The ML-estimated melting point exhibited by Tl12Cd3PbI20 is 583 K.
The ML-estimated melting point exhibited by CeIn2 is 1578 K.
The ML-estimated melting point exhibited by TaNb0.0752C0.8648 is 3216 K.
The ML-estimated melting point exhibited by Br3Rh (space group #14) is 663 K.
The ML-estimated melting point exhibited by I2O7 is 291 K.
The ML-estimated melting point exhibited by NdTe2Tl is 2069 K.